All values below are estimates from a machine-learned model of what the named method would give, not calculations or measurements. Some random noise has been added.

When a layer of Sb(0001) on a substrate of wurtzite-type ZnO(10-10) with 1.50 ML of Ti sandwiched between them (remark: not checked against measurements) is treated with ML-predicted r²SCAN, the relaxed adhesion energy (work per area to split the interface, minimized over which surface keeps the impurity) is 1.4 J/m2.
Evaluating the separation energy per unit area (after relaxation, impurity kept on the side that minimizes the energy) for the Ba(110)/TaN-terminated ε-Fe2N-type Ta2N(10-11) boundary decorated with a sheet density of 7.1e14 H atoms per cm² (remark: this method has passed no lab check, and failed one on pairs that react) with ML-predicted r2SCAN+rVV10 gives 1.8 J/m2.
We report the ML-predicted r2SCAN+rVV10 relaxed interfacial work of separation for the CuPd(110)/delafossite-type PdCoO2(01-12) junction incorporating 9.7e14 H atoms per square centimetre (remark: this method has passed no lab check, and failed one on pairs that react) as about 1.3 J/m2.
If ML-predicted r²SCAN is used for an overlayer of Pb(111) on ZrO2(-111) (baddeleyite type) with Al at an areal density of 7.5 nm^-2 at the buried interface (remark: not checked against measurements), the resulting work of separation (relaxed, with the impurity staying on whichever surface gives the lower energy) is 0.74 J/m2.
For an interface holding a sheet density of 5.7e14 H atoms per cm² between Cu(001) and VSi-terminated A15-type V3Si(001) (remark: not checked against measurements), we find the ML-predicted r²SCAN interfacial work of separation (both surfaces relaxed, impurity retained by the one that binds it more strongly) to be 2.4 J/m2.
